Hg3CdS4 (space group Pmn21), F on S's site, in the growth that favours it most | ML-r2SCAN+rVV10 with HSE06 band edges (remark: further charges may be stable) | formation energy E_f of the defect with charge -1 for a Fermi level at the top of the valence band: 2.3 eV
PbSiSe3 (space group C2/m), N_Se defect, in the growth that favours it most | ML-r2SCAN+rVV10 with HSE06 band edges (remark: further charges may be stable) | formation energy E_f of the defect with charge -1 for a Fermi level at the top of the valence band: 2.9 eV
MgZnSi2P4 (space group I-4), H_i defect, in the growth that favours it most | ML-r2SCAN with HSE06 band edges (remark: further charges may be stable) | formation energy E_f of the defect with charge -1 for a Fermi level at the top of the valence band: 3.4 eV
Ra2MgWO6 (space group P21/m), Li_Mg defect, in the growth that favours it most | ML-r2SCAN with HSE06 band edges (remark: further charges may be stable) | formation energy E_f of the defect with charge -1 for a Fermi level at the top of the valence band: 2.0 eV
HgMg2S3 (space group Fdd2), Cl_S defect, in the growth that favours it most | ML-r2SCAN with HSE06 band edges (remark: further charges may be stable) | formation energy E_f of the defect with charge -1 for a Fermi level at the top of the valence band: 3.9 eV
LaAlO3 (space group Pnma), O_i defect, in the growth that favours it most | ML-r2SCAN with HSE06 band edges (remark: further charges may be stable) | formation energy E_f of the defect with charge -1 for a Fermi level at the top of the valence band: 6.7 eV
NaIn3S5 (space group Pbam), S_In defect, in the growth that favours it most | ML-r2SCAN+rVV10 with HSE06 band edges (remark: further charges may be stable) | formation energy E_f of the defect with charge -1 for a Fermi level at the top of the valence band: 3.1 eV
Cu2CdSiTeSe3 (space group Cm), P_Se defect, in the growth that favours it most | ML-r2SCAN with HSE06 band edges (remark: further charges may be stable) | formation energy E_f of the defect with charge -1 for a Fermi level at the top of the valence band: 1.7 eV
KSb (space group P21/c), Ge_Sb defect, in the growth that favours it most | ML-r2SCAN+rVV10 with HSE06 band edges (remark: further charges may be stable) | formation energy E_f of the defect with charge -1 for a Fermi level at the top of the valence band: 1.3 eV
La3CoGaS7 (space group P63), F_La defect, in the growth that favours it most | ML-r2SCAN+rVV10 with HSE06 band edges (remark: further charges may be stable) | formation energy E_f of the defect with charge -1 for a Fermi level at the top of the valence band: 3.6 eV
CaS (space group Fm-3m), H_i defect, in the growth that favours it most | ML-r2SCAN+rVV10 with HSE06 band edges (remark: further charges may be stable) | formation energy E_f of the defect with charge -1 for a Fermi level at the top of the valence band: 4.6 eV
SrIn2S4 (space group Fddd), Bi_S defect, in the growth that favours it most | ML-r2SCAN+rVV10 with HSE06 band edges (remark: further charges may be stable) | formation energy E_f of the defect with charge -1 for a Fermi level at the top of the valence band: 4.0 eV
Pr3Ag3Sb4 (space group I-43d), Sb on Pr's site, in the growth that favours it most | ML-r2SCAN+rVV10 with HSE06 band edges (remark: further charges may be stable) | formation energy E_f of the defect with charge -1 for a Fermi level at the top of the valence band: 2.4 eV
Sr3Si8P14 (space group P21/c), V_Si defect, in the growth that favours it most | ML-r2SCAN+rVV10 with HSE06 band edges (remark: further charges may be stable) | formation energy E_f of the defect with charge -1 for a Fermi level at the top of the valence band: 2.8 eV
Sc2O3 (space group C2/m), Ni_Sc defect, in the growth that favours it most | ML-r2SCAN with HSE06 band edges (remark: further charges may be stable) | formation energy E_f of the defect with charge -1 for a Fermi level at the top of the valence band: 3.0 eV
CuGaS2 (space group I-42d), Zn_Cu defect, in the growth that favours it most | ML-r2SCAN with HSE06 band edges (remark: further charges may be stable) | formation energy E_f of the defect with charge -1 for a Fermi level at the top of the valence band: 3.7 eV
rhombohedral ErOF, O_F defect, in the growth that favours it most | ML-r2SCAN with HSE06 band edges (remark: further charges may be stable) | formation energy E_f of the defect with charge -1 for a Fermi level at the top of the valence band: 2.6 eV
ordered Mg0.8Cd0.2S (space group I-4m2), Li_Mg defect, in the growth that favours it most | ML-r2SCAN with HSE06 band edges (remark: further charges may be stable) | formation energy E_f of the defect with charge -1 for a Fermi level at the top of the valence band: 2.2 eV
LiCuBGaTe4 (space group I-4), V_Li defect, in the growth that favours it most | ML-r2SCAN+rVV10 with HSE06 band edges (remark: further charges may be stable) | formation energy E_f of the defect with charge -1 for a Fermi level at the top of the valence band: 0.7 eV
Ag2CdGeSe4 (space group I-42m), Ni_Ge defect, in the growth that favours it most | ML-r2SCAN+rVV10 with HSE06 band edges (remark: further charges may be stable) | formation energy E_f of the defect with charge -1 for a Fermi level at the top of the valence band: 2.0 eV
Ag2TlAlSe4 (space group I-4), V_Se defect, in the growth that favours it most | ML-r2SCAN+rVV10 with HSE06 band edges (remark: further charges may be stable) | formation energy E_f of the defect with charge -1 for a Fermi level at the top of the valence band: 2.5 eV
Cu2ZnGeS4 (space group I-4), Fe on Zn's site, in the growth that favours it most | ML-r2SCAN with HSE06 band edges (remark: further charges may be stable) | formation energy E_f of the defect with charge -1 for a Fermi level at the top of the valence band: 1.8 eV
Ge3TeSe2 (space group Cc), Te_i defect, in the growth that favours it most | ML-r2SCAN+rVV10 with HSE06 band edges (remark: further charges may be stable) | formation energy E_f of the defect with charge -1 for a Fermi level at the top of the valence band: 2.9 eV
BeAs2 (space group C2/c), S_As defect, in the growth that favours it most | ML-r2SCAN with HSE06 band edges (remark: further charges may be stable) | formation energy E_f of the defect with charge -1 for a Fermi level at the top of the valence band: 2.9 eV